Estimated by a model fitted to DFT

WSe2 (P63/mmc), Ge migration by the interstitial mechanism, bulk 2H, charge 0 by ML-estimated HSE06 -> migration barrier 1.05 eV
ZnSe (F-43m), Ta migration by the vacancy mechanism, zinc-blende, on Zn's site, paired with a vacancy of Zn, charge -1 by estimated HSE06 -> migration barrier 1.69 eV
β-gallia, interstitial Sn (Sn_i) diffusion, charge state 0 by ML-estimated HSE06 -> migration barrier 0.6 eV
monoclinic zirconium oxide, interstitial Zn (Zn_i) diffusion, charge state 0 by surrogate r2SCAN -> migration barrier 2.15 eV
rutile titania, interstitial Pd (Pd_i) diffusion, charge state 0 by surrogate r2SCAN -> migration barrier 0.65 eV
GeO2 (P42/mnm), Br migration by the interstitial mechanism, rutile, charge -1 by ML-estimated r2SCAN -> migration barrier 0.37 eV
zircon-type ZrSiO4, interstitial Sn (Sn_i) diffusion, charge state +4 by ML-r2SCAN -> migration barrier 1.29 eV
SiC (P63mc), As migration by the vacancy mechanism, 4H, on Si's site, paired with a vacancy of Si, charge 0 by surrogate r2SCAN -> migration barrier 4.64 eV